Predictions of a model fitted to DFT for materials that may not exist:

Compound & Functional & Remark & Ideal work of separation (W_sep) [J m⁻²] \\
\hline
cubic TaN (100) deposited on cubic LiBr (100) & ML-r2SCAN+rVV10 & this method failed a lab check & 0.56 \\
pyrite-type RuTe2 (110) deposited on cubic TaN (100) & ML-r2SCAN+rVV10 & this method failed a lab check & 1.65 \\
rhombohedral KErS2 (10-14) deposited on rhombohedral NiCl2 (0001) & ML-r2SCAN+rVV10 & this method failed a lab check & 0.26 \\
hexagonal HfB2 (10-11) deposited on monoclinic TaSb2 (001) & ML-r2SCAN+rVV10 & this method failed a lab check & 3.07 \\
hexagonal Cd (0001) deposited on cubic AlSb (110) & ML-r2SCAN+rVV10 & this method failed a lab check & 0.62 \\
rhombohedral RbYS2 (11-20) deposited on tetragonal TeO2 (100) & ML-r2SCAN+rVV10 & this method failed a lab check & 0.88 \\
orthorhombic SiS2 (100) deposited on cubic SrTiO3 (110) & ML-r2SCAN+rVV10 & this method failed a lab check & 0.26 \\
cubic KCl (100) deposited on rhombohedral CaCN2 (11-20) & ML-r2SCAN+rVV10 & this method failed a lab check & 0.43 \\
cubic Ba3SnO (100) deposited on rhombohedral B6As (10-11), fit 3 & ML-r2SCAN+rVV10 & this method failed a lab check & 2.06 \\
orthorhombic TaNi3 (010) deposited on trigonal La2O3 (0001) & ML-r2SCAN+rVV10 & this method failed a lab check & 2.14 \\
cubic Mo3Si (111) deposited on tetragonal TiAl3 (001) & ML-r2SCAN+rVV10 & this method failed a lab check & 4.44 \\
tetragonal SrO2 (001) deposited on hexagonal BN (0001) & ML-r2SCAN+rVV10 & this method failed a lab check & 0.36 \\
Pm-3m NbO(100) on P42/mnm MoO2(100) & ML-r2SCAN+rVV10 & this method failed a lab check & 3.61 \\
hexagonal Cr2AlC (0001) deposited on orthorhombic PbBr2 (001) & ML-r2SCAN+rVV10 & this method failed a lab check & 1.50 \\
cubic MgAl2O4 (100) deposited on kesterite Cu2ZnSnS4 (001), fit 3 & ML-r2SCAN+rVV10 & this method failed a lab check & 1.54 \\
half-Heusler ZrCoBi (110) deposited on cubic GaAs (110) & ML-r2SCAN+rVV10 & this method failed a lab check & 1.90 \\
tetragonal ZrAl3 (001) deposited on tetragonal CuGaS2 (110) & ML-r2SCAN+rVV10 & this method failed a lab check & 1.62 \\
monoclinic GdNbO4 (010) deposited on trigonal SrMg2N2 (10-11), fit 3 & ML-r2SCAN+rVV10 & this method failed a lab check & 0.81 \\
P-3m1 CaMg2N2(0001) on P2/c ScTaO4(010) & ML-r2SCAN+rVV10 & this method failed a lab check & 1.34 \\
cubic Mo3Ga (110) deposited on orthorhombic YGe (010) & ML-r2SCAN+rVV10 & this method failed a lab check & 3.30 \\
P63/mmc MoS2(0001) on Pnma CaSnO3(001) & ML-r2SCAN+rVV10 & this method failed a lab check & 0.39 \\
monoclinic ZrSe3 (001) deposited on trigonal La2O3 (0001) & ML-r2SCAN+rVV10 & this method failed a lab check & 0.38 \\
cubic BaF2 (110) deposited on hexagonal CuAlO2 (10-10) & ML-r2SCAN+rVV10 & this method failed a lab check & 0.57 \\
cubic LaCd (100) deposited on trigonal HfS2 (0001) & ML-r2SCAN+rVV10 & this method failed a lab check & 2.01 \\
orthorhombic Gd3NbO7 (010) deposited on tetragonal SrTiN2 (001) & ML-r2SCAN+rVV10 & this method failed a lab check & 0.90 \\
L12 NbIr3 (100) deposited on monoclinic SrAl4O7 (100) & ML-r2SCAN+rVV10 & this method failed a lab check & 1.46 \\
P63/mcm Zr5Si3(10-10) on Fd-3m ZnGa2O4(110) & ML-r2SCAN+rVV10 & this method failed a lab check & 3.42 \\
β-Mo2N (001) deposited on PbFCl-type NdOCl (001) & ML-r2SCAN+rVV10 & this method failed a lab check & 0.71 \\
antiperovskite Sr3BiN (110) deposited on hexagonal CdS (11-20) & ML-r2SCAN+rVV10 & this method failed a lab check & 0.89 \\
Fm-3m LaTe(100) on P42/mnm MgSb2O6(100) & ML-r2SCAN+rVV10 & this method failed a lab check & 2.79 \\
tetragonal BaSe3 (001) deposited on tetragonal Zr3GeO8 (001) & ML-r2SCAN+rVV10 & this method failed a lab check & 0.57 \\
cubic LaPd3 (111) deposited on tetragonal TeO2 (100) & ML-r2SCAN+rVV10 & this method failed a lab check & 1.73 \\